Crystal & Space group & Theory & Vibrational Helmholtz free energy at 100 K [meV/atom] \\
\hline
Ba8SrSb6 & R-3 & ML-r2SCAN+rVV10 & 3.1 \\
rhombohedral InP2S6 & R3 & ML-r2SCAN+rVV10 & 41.8 \\
orthorhombic LiYHf3CN & Cmmm & ML-r2SCAN meta-GGA & 47.4 \\
SrTeAs & P63/mmc & ML-r2SCAN meta-GGA & 11.2 \\